Surrogate-model predictions

{"compound": "P63/mmc Ti3AlC2(0001) on P42/nmc ZrO2(001)", "method": "ML-predicted r²SCAN+rVV10", "remark": "this method failed a lab check: work of separation", "work per unit area to separate the interface into two free surfaces [J/m²]": 3.2}
{"compound": "rhombohedral PdCoO2(01-12) deposited on tetragonal Tb2O2Te(103)", "method": "ML-predicted r²SCAN+rVV10", "remark": "this method failed a lab check: work of separation", "work per unit area to separate the interface into two free surfaces [J/m²]": 1.52}
{"compound": "monoclinic Zn2V2O7(021) deposited on tetragonal Ag2BaGeS4(110)", "method": "ML-predicted r²SCAN+rVV10", "work per unit area to separate the interface into two free surfaces [J/m²]": 0.83}
{"compound": "monoclinic TiS3(001) deposited on orthorhombic Zn2SnO4(100) [spinel (110)]", "method": "ML-predicted r²SCAN+rVV10", "work per unit area to separate the interface into two free surfaces [J/m²]": 0.5}
{"compound": "cubic TmMg(100) deposited on tetragonal Sn(100)", "method": "ML-predicted r²SCAN+rVV10", "work per unit area to separate the interface into two free surfaces [J/m²]": 2.46}
{"compound": "C40 NbGe2(10-10) deposited on monoclinic MgV2O6(001)", "method": "ML-predicted r²SCAN+rVV10", "remark": "this method failed a lab check: work of separation", "work per unit area to separate the interface into two free surfaces [J/m²]": 1.36}
{"compound": "zircon-type HfSiO4(110) deposited on cubic ZnFe2O4(100)", "method": "ML-predicted r²SCAN+rVV10", "work per unit area to separate the interface into two free surfaces [J/m²]": 1.47}
{"compound": "bcc Cr(100) deposited on cubic GaSb(110)", "method": "ML-predicted r²SCAN+rVV10", "remark": "this method failed a lab check: work of separation", "work per unit area to separate the interface into two free surfaces [J/m²]": 1.91}
{"compound": "D03 LaMg3(111) deposited on MoSi2-type TaNi2(001)", "method": "ML-predicted r²SCAN+rVV10", "work per unit area to separate the interface into two free surfaces [J/m²]": 3.29}
{"compound": "hexagonal LiPd(10-11) deposited on hexagonal La(0001)", "method": "ML-predicted r²SCAN+rVV10", "work per unit area to separate the interface into two free surfaces [J/m²]": 2.07}
{"compound": "monoclinic Ni3Sn4(100) deposited on tetragonal TiAl3(112)", "method": "ML-predicted r²SCAN+rVV10", "work per unit area to separate the interface into two free surfaces [J/m²]": 3.01}
{"compound": "orthorhombic LaYO3(001) deposited on cubic Cs2GeF6(110)", "method": "ML-predicted r²SCAN+rVV10", "work per unit area to separate the interface into two free surfaces [J/m²]": 0.57}